Crystal  Space group  Theory  Bulk resistivity times mean free path along the axis where the product is largest [×10⁻¹⁶ Ω m²]
BeCo₃Ti₃B₂  P6̄2m, No. 189  ML-r²SCAN  52